Properties predicted by machine learning (not first-principles results):

a-SnGeTe (atomic ratio Sn:Ge:Te = 26:34:40) / ML-r2SCAN+rVV10 (remark: a learned potential made the glass) / Young's modulus E: 32 GPa
Ti₄ZrC₅ (No. 38), neutral Ti monovacancy (VTi), Ti-rich / ML-r2SCAN / energy of formation: 6.7 eV
bilayer of Ga₂S₃ / ML-r2SCAN+rVV10 (remark: this method failed a lab check) / W_sep: 0.27 J m⁻²
Ni(111)/Li₃PO₄(010) interface / ML-r2SCAN+rVV10 with HSE06 band edges / Schottky barrier Φ_n: 4.3 eV
AlAs(001) with a V₃Si overlayer / ML-r2SCAN / interface energy per unit area: 1.1 J m⁻²
BaGeO₃/PbZrO₃ heterostructure, coherently strained to (001)-oriented Y₀.₅Bi₀.₅ScO₃ / an ML model of a dielectric-dependent hybrid with spin–orbit coupling (remark: this method failed a lab check) / conduction band step from BaGeO₃ to PbZrO₃: 2.3 eV
SrHfₓTi₁₋ₓO₃ (x = 0.5)/KTaO₃ heterostructure, coherently strained to (001)-oriented PbSnO₃ / an ML model of a dielectric-dependent hybrid with spin–orbit coupling (remark: this method failed a lab check) / conduction band step from SrHf₀.₅Ti₀.₅O₃ to KTaO₃: -0.8 eV
a-Si₁₄.₃Al₁₃.₁Mg₁₂.₃O₆₀.₄ / ML-r2SCAN (remark: a learned potential made the glass) / formation energy E_f: -3.0 eV per atom
Ba₀.₅Pb₀.₅Zr₀.₅Sn₀.₅O₃/K₀.₅Na₀.₅Ta₀.₂₅Nb₀.₇₅O₃ heterostructure, coherently strained to (001)-oriented KNbO₃ / an ML model of a dielectric-dependent hybrid with spin–orbit coupling (remark: this method failed a lab check) / conduction band step from Ba₀.₅Pb₀.₅Zr₀.₅Sn₀.₅O₃ to K₀.₅Na₀.₅Ta₀.₂₅Nb₀.₇₅O₃: -1.6 eV
amorphous Co0.28Ta0.28Fe0.26B0.18 alloy / ML-r2SCAN (remark: a learned potential made the glass) / ΔE_f: 0.0 eV per atom
Sn₂CuMgS₄ (No. 82) / ML-r2SCAN / estimated bandgap: 0.0 eV
SnSr₂S₄ (No. 62) / ML-r2SCAN+rVV10 / effective mass of a hole (m*_h): 1.9 m_e
UCu₂Sr₂S₅(111) surface (No. 12) / ML-r2SCAN+rVV10 / surface formation energy: 0.7 J m⁻²
P63/mmc Ru(10-11) on Pm-3m PbTiO3(100) / ML-r2SCAN+rVV10 with HSE06 band edges (remark: this method failed a lab check) / Schottky barrier Φ_n: 0.5 eV
PdCa₂F₆(110) surface (No. 136), from the bulk band edges / ML-HSE06 / ionization potential: 8.5 eV
amorphous Al₂O₃–crystalline Ta₃NbC₄ interface / ML-r2SCAN (remark: a learned potential made the glass) / unrelaxed interfacial separation energy per unit area: 1.3 J m⁻²